formula  space group  case  theory  remark  result
amorphous SiO2 covered by La3Pt  -  -  ML-DFT (r2SCAN)  a learned potential made the glass  unrelaxed work of adhesion 2.8 J m⁻²
orthorhombic RbNaCoMnSe3  Pccn, #56  Rb-on-Mn antisite defect  ML-hybrid DFT (HSE06)  further charges may be stable  trap level E_t − E_v (+/0) 0.3 eV
Pt2Si on 4H-SiC(000-1)  -  -  ML-r²SCAN with HSE06 band edges  this method failed a lab check  electron injection barrier 1.2 eV
WS2 monolayer channel with an amorphous ScO1.29N0.14 dielectric  -  -  ML-r²SCAN with hybrid band edges  a learned potential made the glass; this method failed a lab check  electron injection barrier 2.3 eV
YAu on Si(110), with segregated Sb  -  -  ML-DFT (r2SCAN)  -  areal energy density of the interface 0.3 J m⁻²
InP3/ZnO (000-1) contact  -  -  ML-DFT (r2SCAN)  -  areal energy density of the interface 0.6 J m⁻²
rhombohedral Mn2Se3  R-3, #148  -  ML-DFT (r2SCAN)  -  G-modulus 26 GPa
rhombohedral GeNb2O7  R32, #155  -  ML-r²SCAN+rVV10, averaged at 300 K  -  avg. m_h* 4 m_e
hexagonal Ca5(PO4)3Cl  P63/m, #176  at 300 K  ML-DFT (r2SCAN)  -  phonon thermal conductivity of the isotopically pure crystal 1.4 W/(m K)
amorphous ZrO2 covered by Ca3Y  -  -  ML-DFT (r2SCAN)  a learned potential made the glass; this method failed a lab check  effective workfunction Φ_eff 3.5 eV
cubic Sr3N2  Ia-3, #206  -  ML-DFT (r2SCAN)  -  electron effective mass m* 0.27 m_e
rhombohedral RbNdS2 (10-14)/zircon-type CaCrO4 (100) heterointerface  -  -  ML-r²SCAN+rVV10 with HSE06 band edges  4f levels left out  valence band lineup (RbNdS2 measured from CaCrO4) 2.7 eV
In2CeF6  Fm-3m  -  ML-DFT (r2SCAN)  -  estimated band gap 0.8 eV
monoclinic Cu2CdSnSe3S  Cm, #8  Mg atom occupying a Cu lattice site  ML-r²SCAN with HSE06 band edges  further charges may be stable  trap level E_t − E_v (+/0) 0.7 eV
tetragonal Ta2Ni (110) deposited on orthorhombic Si2N2O (010), lattice match 2  -  -  ML-r²SCAN+rVV10 with HSE06 band edges  this method failed a lab check  electron injection barrier 3.6 eV
orthorhombic LiSn(HPO4)F  Pnma, #62  -  ML-r²SCAN+rVV10  -  electron effective mass m* 1.1 m_e
hexagonal Nb5N6 (0001) grown on Sc2SbP (001) (P-4m2) [zincblende (100)]  -  -  ML-r²SCAN+rVV10  this method failed a lab check  work of separation W_sep 1.6 J m⁻²
tetragonal MgSnAs2(001) surface  P-4m2, #115  -  ML-DFT (r2SCAN)  -  γ_surf 0.7 J m⁻²
orthorhombic Ca3AsN  Pnma, #62  at 300 K  ML-r²SCAN+rVV10  -  phonon thermal conductivity of the isotopically pure crystal 2.8 W/(m K)
monoclinic Co4AuSe8  Cc, #9  -  ML-hybrid DFT (HSE06)  -  estimated band gap 0.0 eV
monoclinic CaHfGeO5(100) surface  C2/c, #15  from the bulk band edges  ML-hybrid DFT (HSE06)  -  ionisation energy 8.0 eV
Mo2(PO4)3  P-1  -  ML-DFT (r2SCAN)  -  static dielectric constant ε_0 9
CePdGe  Pnma  (001) surface  ML-RPBE  -  RPBE-calculated carbon adsorption energy ΔE_C* 2.5 eV
tetragonal Mo5Si3 (101) grown on tetragonal PtO2 (110)  -  -  ML-r²SCAN+rVV10  this method failed a lab check  work of separation W_sep 4.1 J m⁻²
rhombohedral Co2GaRh3Se2S6  R-3m, #166  -  ML-r²SCAN+rVV10  -  estimated band gap 0.4 eV
orthorhombic Ca2LaGaTe5  Cmc21, #36  -  ML-r²SCAN+rVV10  -  electron effective mass m* 0.3 m_e
monoclinic YAl3N4  Cm, #8  Al vacancy, in the growth that favours it most  ML-r²SCAN with HSE06 band edges  further charges may be stable  defect formation energy at mid-gap 4.2 eV
Co8Sb3P3S2  P-6m2  -  ML-DFT (r2SCAN)  without LO-TO splitting  highest Γ-point phonon frequency 441 cm-1
triclinic Fe4Mo3WO12  P-1, #2  -  ML-r²SCAN+U  -  electron effective mass m* 6 m_e
hexagonal MgBe3VBN3(10-10) surface  P63/mmc, #194  -  ML-RPBE  -  RPBE-calculated hydrogen adsorption energy ΔE_H* -0.4 eV
two-layer CuC2AsH2I  -  -  ML-r²SCAN+rVV10  this method failed a lab check  ideal work of separation 0.25 J m⁻²
SiGe channel with an amorphous Ta0.7Tb0.3O2.2 dielectric  -  -  ML-r²SCAN with hybrid band edges  a learned potential made the glass; this method failed a lab check; 4f levels left out  electron injection barrier 1.4 eV